Estimated by a model fitted to DFT

TiN(100) covered by Bi(01-12) by surrogate r2SCAN+rVV10 → work of separation 0.8 J/m²
Pm-3m MgPd(110) on P63/mmc Mg(0001) by surrogate r2SCAN+rVV10 → work of separation 1.9 J/m²